Estimates, from a fitted model

For each compound: ML-estimated Debye temperature Θ_D [K]; ML-estimated thermal conductivity [W/(m K)]
FeY3 231, 1.56
Sr2.5Ba2.5Nb2O11 355, 1.47
LuNb6Ge6 433, 8.4
GeIrSm 279, 5.5
TmCo2Si2 441, 34.1
NbSn0.0333As0.1333Zn0.1667C0.3333 (space group #221) 385, 11.0
BiCdOSe 187, 0.97
Ni0.85V2Se3.8O0.2 272, 2.38
AlRhIn 334, 28.1
LiRhZn2 329, 85
PPtTe5 166, 1.42
NiInCo2 311, 41.0
SnTaY 231, 9.4
CeLiSe2 244, 1.77
GaSe4TlZn2 201, 1.25
LaSr0.2Ba0.8NiO4 358, 3.07
H4Na2Ni 395, 3.49
Ba0.92Ni4Sb2.4Sn9.6 253, 16.9
Mg3Sb0.52Bi1.48 184, 1.20
Mo3Pd3Si3Sn2Yb2 264, 8.5
Mg4Cu5Tc2Au 281, 19.5
AsK3O6Zn2 325, 1.59
Rh0.972Cr0.108Ge 346, 5.0
Zr0.32Ta0.68 184, 16.1
Ta0.01Mo0.99B2 759, 80
Lu2O7Zr2 500, 1.83
Ga9La11Mg4 232, 1.46
CuMn 359, 50.0
HfNb0.95As0.05Ti (space group #229) 194, 11.2
Ni0.45Rh0.55 (space group #225) 440, 70
TaAgS 219, 2.05
Se31Sn20 (space group #140) 174, 1.10